Cs7Ag21GeAs2Se18 (P-1)
functional: ML-DFT (r2SCAN)
remark: without LO-TO splitting
maximum zone-center phonon frequency (no LO-TO splitting): 263 cm⁻¹

F6 K2 Pb1 Sn1 (R3)
functional: ML-hybrid DFT (HSE06)
predicted electronic band gap: 4.8 eV

Cu2 Pd3 Sr3 (Cmcm)
functional: ML-DFT (r2SCAN)
formation enthalpy: -0.4 eV/atom

two-layer CrTeSe4 slab
functional: ML-r2SCAN+rVV10
remark: this method failed a lab check
ideal work of separation: 0.33 J m-2

ReSi on InP(001)
functional: ML-DFT (r2SCAN)
energy per unit interface area: 1.4 J m-2

Br7 Cs3 Mn2 (R3m)
functional: ML-r2SCAN+U+rVV10
me*: 1.3 m_0

NaTlTcF6 (P-31c)
functional: ML-DFT (r2SCAN)
predicted electronic band gap: 2.8 eV

V dissolved in Co (hcp) at 750 K
functional: ML-DFT (r2SCAN)
segregation free energy at grain boundaries (ΔF_seg): -0.2 eV

bilayer VPS3
functional: ML-r2SCAN+rVV10
remark: this method failed a lab check
ideal work of separation: 0.26 J m-2

sodium thioarsenate (Pmn21), Cl on the S site, optimal growth conditions for forming the defect
functional: ML-r2SCAN with HSE06 band edges
remark: further charges may be stable
formation energy ΔEf with the Fermi level at the center of the bandgap: 1.3 eV

Al3 Ba1 Cs18 Ir2 Sb11 (I4/mcm)
functional: ML-r2SCAN+rVV10
effective mass of a hole (m*h): 3 m_0

Al1 Bi1 Ga2 Se6 (C2/c)
functional: ML-r2SCAN+rVV10
effective mass of a hole (m*h): 1.4 m_0

ZrBaON glass (32.8 at.% Zr, 8.2 at.% Ba, 29.5 at.% O and 29.5 at.% N)
functional: ML-r2SCAN+rVV10
remark: a learned potential made the glass
modulus of elasticity: 105 GPa

C2/c SrGa4O7(100) on Fm-3m PbSe(110)
functional: ML-r2SCAN+rVV10 with HSE06 band edges
valence band offset (SrGa4O7 relative to PbSe): -2.7 eV

Al1 F2 N1 Se1 Si1 (C2/m)
functional: ML-r2SCAN+rVV10
effective mass of a hole (m*h): 0.9 m_0

strontium trisulfide (P21212), (111) surface
functional: ML-r2SCAN+rVV10
surface energy: 0.5 J m-2